* Zn₀.₆₂₅Cd₀.₃₇₅S/InP heterojunction on GaAs(110): ML-HSE06 + spin-orbit coupling (remark: this method failed a lab check) CBO (second layer − the first layer) -0.01 eV
* YTaO₄(1̄11)/Al₃Sc(111) interface: ML-r²SCAN+rVV10 (remark: this method failed a lab check) separation work 1.04 J/m2